Predictions of a model fitted to DFT for real and hypothetical materials.

Zn0.125Mg0.875S0.6875Se0.3125/InAlAs (68.75% In) heterojunction grown on GaP(001) by ML-HSE06 with spin–orbit coupling (remark: this method failed a lab check) → ΔE_c (second layer relative to the first layer) -0.53 eV
AlP/In0.1875Ga0.8125P on GaAs(001) by ML-HSE06 with spin–orbit coupling (remark: this method failed a lab check) → ΔE_c (second layer relative to the first layer) 0.51 eV
In0.3125Ga0.6875As0.75Sb0.25/Hg0.625Zn0.0625Cd0.3125Se heterojunction grown on InP(001) by ML-HSE06 with spin–orbit coupling (remark: this method failed a lab check) → ΔE_c (second layer relative to the first layer) -0.70 eV
In0.4375Al0.375Ga0.1875As/In0.5Al0.5As0.75P0.25 heterojunction grown on GaAs(001) by ML-HSE06 with spin–orbit coupling (remark: this method failed a lab check) → ΔE_c (second layer relative to the first layer) 0.20 eV
GaAsP (81.25% P)/In0.125Al0.875As0.8125Sb0.1875 heterojunction grown on GaAs(001) by ML-HSE06 with spin–orbit coupling (remark: this method failed a lab check) → ΔE_c (second layer relative to the first layer) -0.04 eV
AlGaAs (37.5% Al)/GaPSb (25% Sb) heterojunction grown on InAs(110) by ML-HSE06 with spin–orbit coupling (remark: this method failed a lab check) → ΔE_c (second layer relative to the first layer) -0.01 eV
In0.3125Ga0.6875As0.1875Sb0.8125/In0.6875Ga0.3125As0.5625Sb0.4375 heterojunction grown on GaSb(110) by ML-HSE06 with spin–orbit coupling (remark: this method failed a lab check) → ΔE_c (second layer relative to the first layer) -0.35 eV
AlAs/AlAs heterojunction grown on GaAs(001) by ML-HSE06 with spin–orbit coupling (remark: this method failed a lab check) → ΔE_c (second layer relative to the first layer) 0.00 eV
Al0.5Ga0.5As0.25P0.75/In0.25Al0.25Ga0.5As0.3125P0.6875 heterojunction grown on InP(001) by ML-HSE06 with spin–orbit coupling (remark: this method failed a lab check) → ΔE_c (second layer relative to the first layer) 0.21 eV
In0.8125Ga0.1875As0.1875P0.6875Sb0.125/In0.625Al0.0625Ga0.3125As heterojunction grown on InP(001) by ML-HSE06 with spin–orbit coupling (remark: this method failed a lab check) → ΔE_c (second layer relative to the first layer) -0.21 eV
GaAsSb (81.25% Sb)/SiGe (93.75% Ge) heterojunction grown on InP(001) by ML-HSE06 with spin–orbit coupling (remark: this method failed a lab check) → ΔE_c (second layer relative to the first layer) -0.45 eV
GaAsP (6.25% P)/HgMgS (6.25% Hg) heterojunction grown on ZnS0.5Se0.5(001) by ML-HSE06 with spin–orbit coupling (remark: this method failed a lab check) → ΔE_c (second layer relative to the first layer) 0.00 eV
SiGe (84.375% Ge)/SiGe (50% Ge) heterojunction grown on Si0.75Ge0.25(001) by ML-HSE06 with spin–orbit coupling (remark: this method failed a lab check) → ΔE_c (second layer relative to the first layer) -0.14 eV
In0.625Al0.1875Ga0.1875As/Al0.5Ga0.5As0.75Sb0.25 heterojunction grown on InAs(001) by ML-HSE06 with spin–orbit coupling (remark: this method failed a lab check) → ΔE_c (second layer relative to the first layer) 0.56 eV
InGaAs (31.25% In)/Al0.375Ga0.625As0.9375Sb0.0625 heterojunction grown on GaAs(001) by ML-HSE06 with spin–orbit coupling (remark: this method failed a lab check) → ΔE_c (second layer relative to the first layer) 0.58 eV
GaAs/Al0.3125Ga0.6875As0.875Sb0.125 heterojunction grown on AlAs0.4375P0.5625(001) by ML-HSE06 with spin–orbit coupling (remark: this method failed a lab check) → ΔE_c (second layer relative to the first layer) 0.12 eV
InGaSb (31.25% In)/InAlAs (25% In) heterojunction grown on InAs(001) by ML-HSE06 with spin–orbit coupling (remark: this method failed a lab check) → ΔE_c (second layer relative to the first layer) 0.09 eV
In0.5Ga0.5As0.9375Sb0.0625/In0.5Ga0.5As on InP(001) by ML-HSE06 with spin–orbit coupling (remark: this method failed a lab check) → ΔE_c (second layer relative to the first layer) 0.02 eV
ZnS0.0625Se0.875Te0.0625/InAs heterojunction grown on AlAs0.4375Sb0.5625(001) by ML-HSE06 with spin–orbit coupling (remark: this method failed a lab check) → ΔE_c (second layer relative to the first layer) -0.75 eV
GaAsP (68.75% P)/GeSn (3.125% Sn) heterojunction grown on AlAs0.125P0.875(001) by ML-HSE06 with spin–orbit coupling (remark: this method failed a lab check) → ΔE_c (second layer relative to the first layer) -0.32 eV
GaAsP (75% P)/GeSn (3.125% Sn) heterojunction grown on Si(001) by ML-HSE06 with spin–orbit coupling (remark: this method failed a lab check) → ΔE_c (second layer relative to the first layer) -0.13 eV
MgSTe (56.25% Te)/HgZnSe (62.5% Hg) heterojunction grown on ZnTe(001) by ML-HSE06 with spin–orbit coupling (remark: this method failed a lab check) → ΔE_c (second layer relative to the first layer) -1.58 eV
InAsP (62.5% P)/GaAsSb (93.75% Sb) heterojunction grown on InP(110) by ML-HSE06 with spin–orbit coupling (remark: this method failed a lab check) → ΔE_c (second layer relative to the first layer) 0.52 eV
In0.3125Ga0.6875As0.75Sb0.25/In0.3125Al0.625Ga0.0625Sb on InP(001) by ML-HSE06 with spin–orbit coupling (remark: this method failed a lab check) → ΔE_c (second layer relative to the first layer) 0.70 eV
SiGe (18.75% Ge)/SiGe (68.75% Ge) heterojunction grown on Si0.5Ge0.5(110) by ML-HSE06 with spin–orbit coupling (remark: this method failed a lab check) → ΔE_c (second layer relative to the first layer) 0.27 eV
Al0.4375Ga0.5625N/In0.1875Al0.3125Ga0.5N on AlN(0001) by ML-HSE06 with spin–orbit coupling (remark: this method failed a lab check) → ΔE_c (second layer relative to the first layer) -0.77 eV
AlAsSb (75% Sb)/In0.4375Ga0.5625P0.4375Sb0.5625 heterojunction grown on In0.875Al0.125As(001) by ML-HSE06 with spin–orbit coupling (remark: this method failed a lab check) → ΔE_c (second layer relative to the first layer) -0.55 eV
GaAs/CdSe on GaAs(001) by ML-HSE06 with spin–orbit coupling (remark: this method failed a lab check) → ΔE_c (second layer relative to the first layer) -0.60 eV
Ge/Si0.96875Ge0.03125 on Si0.75Ge0.25(001) by ML-HSE06 with spin–orbit coupling (remark: this method failed a lab check) → ΔE_c (second layer relative to the first layer) -0.52 eV
InAsSb (50% Sb)/ZnCdSe (43.75% Zn) heterojunction grown on ZnTe(001) by ML-HSE06 with spin–orbit coupling (remark: this method failed a lab check) → ΔE_c (second layer relative to the first layer) 0.18 eV
GaAs0.3125P0.6875/In0.375Al0.25Ga0.375As on GaAs(001) by ML-HSE06 with spin–orbit coupling (remark: this method failed a lab check) → ΔE_c (second layer relative to the first layer) -0.25 eV
AlSb/InAlAs (37.5% In) heterojunction grown on In0.25Al0.75Sb(001) by ML-HSE06 with spin–orbit coupling (remark: this method failed a lab check) → ΔE_c (second layer relative to the first layer) -0.77 eV